Estimates from a network trained on simulations (not simulated directly):

We ran ML-r2SCAN+rVV10 on HfBP2S7 in No. 146 and found that its isotopically pure average lattice thermal conductivity at 300 K (r2SCAN, BTE) is 2.2 W m⁻¹ K⁻¹.